Properties predicted by machine learning for known or invented materials (not first-principles results):

an ML model of a dielectric-dependent hybrid+SOC run on Sr₀.₅Ca₀.₅Hf₀.₂₅Sn₀.₇₅O₃/LaGa₀.₅In₀.₅O₃ grown on BaTiO₃(001) (remark: this method failed a lab check) finished: hole barrier from the first layer into the second = -0.68 eV
ML-hybrid DFT (HSE06) run on Ho₃HfAs₂F₇ in R3m (remark: 4f levels left out) finished: estimated band gap = 1.01 eV
ML-hybrid DFT (HSE06) run on Li₃N₇O₁₉ in P6₃/m finished: estimated band gap = 4.62 eV
ML-DFT (r2SCAN) run on Ba₂LaCdB₇O₁₅(100) slab in P2₁/c finished: surface energy = 0.70 J/m2